| crystal | theory | remark | n-type Schottky barrier height [eV] |
|---|---|---|---|
| PtCoO2 (0001)/copper zinc germanium selenide (001) Schottky contact | ML-r2SCAN+rVV10 with HSE06 band edges | this method failed a lab check | 0.18 |
| terbium (10-11)/germanium monosulfide (100) Schottky contact | ML-r2SCAN+rVV10 with HSE06 band edges | this method failed a lab check; 4f levels left out | 0.53 |
| tantalum nitride (10-11) [P-62m]/CuRhO2 (01-12) Schottky contact | ML-r2SCAN+rVV10 with HSE06 band edges | this method failed a lab check | 1.10 |
| Hf5Te4 (110)/zirconium disulfide (0001) Schottky contact | ML-r2SCAN+rVV10 with HSE06 band edges | this method failed a lab check | 0.26 |
| HfSiS (001)/lanthanum yttrium oxide (100) Schottky contact | ML-r2SCAN+rVV10 with HSE06 band edges | this method failed a lab check | 3.55 |
| aluminum (110)/calcium scandate (001) Schottky contact | ML-r2SCAN+rVV10 with HSE06 band edges | this method failed a lab check | 1.09 |
| FeAl6 (111)/cadmium oxide (100) Schottky contact | ML-r2SCAN+rVV10 with HSE06 band edges | this method failed a lab check | -1.07 |
| dihafnium silicide (101)/Cu2CdSiTe4 (110) Schottky contact | ML-r2SCAN+rVV10 with HSE06 band edges | this method failed a lab check | 0.56 |
| niobium (110)/KErS2 (0001) Schottky contact | ML-r2SCAN+rVV10 with HSE06 band edges | this method failed a lab check; 4f levels left out | 3.00 |
| V2GaC (0001)/hexagonal gallium nitride (0001)A Schottky contact | ML-r2SCAN+rVV10 with HSE06 band edges | this method failed a lab check | 1.37 |
| Ti5Te4 (110)/magnesium sulfide (100) Schottky contact | ML-r2SCAN+rVV10 with HSE06 band edges | this method failed a lab check | 1.16 |
| Im-3m Nb(100) on Cmcm CaPtO3(001) | ML-r2SCAN+rVV10 with HSE06 band edges | this method failed a lab check | 1.59 |
| Pm-3m FeRh(100) on Fm-3m KCl(100) | ML-r2SCAN+rVV10 with HSE06 band edges | this method failed a lab check | 1.86 |
| Fm-3m Cu(100) on I4/mmm Ca4As2O(001), fit 2 | ML-r2SCAN+rVV10 with HSE06 band edges | this method failed a lab check | 0.38 |
| hafnium carbide (100)/scandium tantalate (010) Schottky contact | ML-r2SCAN+rVV10 with HSE06 band edges | this method failed a lab check | 1.57 |
| P4/mmm TiAl(101) on R-3m Bi2Te2Se(0001) | ML-r2SCAN+rVV10 with HSE06 band edges | this method failed a lab check | -0.77 |